Surrogate-model predictions

Compound & Functional & Remark & Work of separation W$_{sep}$ [J m-2] \\
\hline
IrO$_2$(110) [P4$_2$/mnm] deposited on ThS$_2$(100) [Pnma] & estimated r2SCAN+rVV10 & this method failed a lab check: work of separation & 1.96 \\
MoSi$_2$(110) [I4/mmm] deposited on LiBr(100) [Fm$\bar{3}$m] & estimated r2SCAN+rVV10 & this method failed a lab check: work of separation & 0.61 \\
Ti$_3$AlN(111) [Pm$\bar{3}$m] deposited on CuAu$_3$(110) [Pm$\bar{3}$m] & estimated r2SCAN+rVV10 & - & 3.47 \\
Na$_2$O(111) [Fm$\bar{3}$m] deposited on HfSiO$_4$(100) [I4$_1$/amd] & estimated r2SCAN+rVV10 & - & 0.55 \\